Approximate values from a learned model for possibly hypothetical materials.

Mo6K2Se3S3 [No. 174] by ML-r2SCAN+rVV10 → plasma frequency 1.49 eV
Sc-Pd-Ag compound Sc6PdAg5 [No. 65], (010) surface plane by ML-r2SCAN meta-GGA → work function 3.61 eV